orthorhombic Te₂As₃S₂ (Pbam, No. 55); ML-r2SCAN+rVV10; sunlight absorbed by an opaque piece: 51.2 %
triclinic Co₆Mo₄Pt₄₀O₅ (P1, No. 1); ML-r2SCAN; sunlight absorbed by an opaque piece: 32.7 %